Estimated by a model fitted to DFT

Task: estimate the ML-predicted r²SCAN+rVV10 result for a film of orthorhombic PtGe2(010) on cubic BaSe(100) (remark: this method failed a lab check: work of separation).
Answer: ideal work of separation (W_sep) 0.6 J m-2

Task: estimate the ML-predicted r²SCAN+rVV10 result for a film of CsCl-type HoHg(110) on orthorhombic Bi2GeO5(100) (remark: this method failed a lab check: work of separation).
Answer: ideal work of separation (W_sep) 2.7 J m-2

Q: What does ML-predicted r²SCAN+rVV10 give for a film of α-Al(111) on cubic Laves phase YPt2(111)?
A: The ideal work of separation (W_sep) is 3.8 J m-2.

Q: What does ML-predicted r²SCAN+rVV10 give for a film of hexagonal YGa2(10-11) on trigonal Sc2C(01-11)?
A: The ideal work of separation (W_sep) is 2 J m-2.

Q: What does ML-predicted r²SCAN+rVV10 give for a film of WC-type MoP(10-10) on fluorite-type DyH2(111)?
A: The ideal work of separation (W_sep) is 2.4 J m-2.

Task: estimate the ML-predicted r²SCAN+rVV10 result for Cmcm YGe3(010) on Pnma SrTa2O6(100) (remark: this method failed a lab check: work of separation).
Answer: ideal work of separation (W_sep) 1.5 J m-2

Q: What does ML-predicted r²SCAN+rVV10 give for Im-3m Fe(110) on P63/mmc BaNiO3(10-10) (remark: this method failed a lab check: work of separation)?
A: The ideal work of separation (W_sep) is 0.5 J m-2.

Q: What does ML-predicted r²SCAN+rVV10 give for LiNbO3(11−20) with a La(111) overlayer (remark: this method failed a lab check: a work of adhesion's change between two substrates)?
A: The separation work is 1.9 J m-2.

Q: What does ML-predicted r²SCAN+rVV10 give for a film of AlB2-type YSi2(10-10) on oP10-CrB4(100)?
A: The ideal work of separation (W_sep) is 3.8 J m-2.

Q: What does ML-predicted r²SCAN+rVV10 give for a film of rhombohedral NaInS2(10-14) on orthorhombic BaB2Se6(001)?
A: The ideal work of separation (W_sep) is 0.3 J m-2.

Q: What does ML-predicted r²SCAN+rVV10 give for I41/amd BaCu2O2(001) on Pnnm OsP2(101)?
A: The ideal work of separation (W_sep) is 1.4 J m-2.

Task: estimate the ML-predicted r²SCAN+rVV10 result for a film of cubic BaO(100) on trigonal AgScSe2(10-14).
Answer: ideal work of separation (W_sep) 0.9 J m-2

Q: What does ML-predicted r²SCAN+rVV10 give for a film of hcp Lu(10-10) on hexagonal MgTe(10-10) (remark: this method failed a lab check: work of separation)?
A: The ideal work of separation (W_sep) is 1.3 J m-2.

Task: estimate the ML-predicted r²SCAN+rVV10 result for a film of orthorhombic Ir3Si4(100) on orthorhombic perovskite SrRuO3(010).
Answer: ideal work of separation (W_sep) 3.6 J m-2

Q: What does ML-predicted r²SCAN+rVV10 give for P6/mmm LaGa2(10-11) on Im-3m Mo(111)?
A: The ideal work of separation (W_sep) is 3.1 J m-2.

Task: estimate the ML-predicted r²SCAN+rVV10 result for a film of MAX-phase Ti2AlN(0001) on hexagonal MnTe(10-10) (remark: this method failed a lab check: work of separation).
Answer: ideal work of separation (W_sep) 2.3 J m-2

Q: What does ML-predicted r²SCAN+rVV10 give for a film of tetragonal Mo2B(001) on orthorhombic Bi2TeO5(100) (remark: this method failed a lab check: work of separation)?
A: The ideal work of separation (W_sep) is 2.9 J m-2.

Task: estimate the ML-predicted r²SCAN+rVV10 result for a film of cubic TiW(110) [bcc (110)] on cubic Si(110) (remark: this method failed a lab check: work of separation).
Answer: ideal work of separation (W_sep) 3.8 J m-2

Task: estimate the ML-predicted r²SCAN+rVV10 result for a film of hexagonal LiPd(10-11) on cubic Ca3SnO(110) (remark: this method failed a lab check: work of separation).
Answer: ideal work of separation (W_sep) 1.2 J m-2

Task: estimate the ML-predicted r²SCAN+rVV10 result for a film of tetragonal Ta3B2(100) on hexagonal Co(0001).
Answer: ideal work of separation (W_sep) 4.7 J m-2

Q: What does ML-predicted r²SCAN+rVV10 give for NaTaO3(120) with an Al(001) overlayer (remark: this method failed a lab check: a work of adhesion's change between two substrates)?
A: The separation work is 0.7 J m-2.

Q: What does ML-predicted r²SCAN+rVV10 give for a film of α-MoGe2(001) on AlB2-type YSi2(11-20)?
A: The ideal work of separation (W_sep) is 2.5 J m-2.

Task: estimate the ML-predicted r²SCAN+rVV10 result for Pm-3m RuAl(100) on Fm-3m YH2(110).
Answer: ideal work of separation (W_sep) 3.3 J m-2

Task: estimate the ML-predicted r²SCAN+rVV10 result for a film of spinel ZnCr2O4(100) on orthorhombic SrHfO3(010).
Answer: ideal work of separation (W_sep) 2.2 J m-2

Q: What does ML-predicted r²SCAN+rVV10 give for a film of cubic BaMoO3(100) on orthorhombic YGe(111)?
A: The ideal work of separation (W_sep) is 2 J m-2.

Q: What does ML-predicted r²SCAN+rVV10 give for a film of orthorhombic CoB(001) on hexagonal Cd(0001)?
A: The ideal work of separation (W_sep) is 2.4 J m-2.

Q: What does ML-predicted r²SCAN+rVV10 give for Pm-3m SrMg(100) on Pbam PbZrO3(001) (remark: this method failed a lab check: work of separation)?
A: The ideal work of separation (W_sep) is 2.1 J m-2.

Q: What does ML-predicted r²SCAN+rVV10 give for a film of fcc Au(100) on P-AuBr(001) (remark: this method failed a lab check: work of separation)?
A: The ideal work of separation (W_sep) is 0.5 J m-2.

Q: What does ML-predicted r²SCAN+rVV10 give for a film of rutile RuO2(100) on cubic ScB12(110)?
A: The ideal work of separation (W_sep) is 4.6 J m-2.

Task: estimate the ML-predicted r²SCAN+rVV10 result for a film of rhombohedral GaF3(0001) on cubic PbS(111).
Answer: ideal work of separation (W_sep) 0.7 J m-2

Task: estimate the ML-predicted r²SCAN+rVV10 result for a film of orthorhombic NiSi(001) on cubic La(100).
Answer: ideal work of separation (W_sep) 3.2 J m-2

Q: What does ML-predicted r²SCAN+rVV10 give for a film of cubic HoTl(110) on ferroelectric orthorhombic ZrO2(110) (remark: this method failed a lab check: work of separation)?
A: The ideal work of separation (W_sep) is 2.5 J m-2.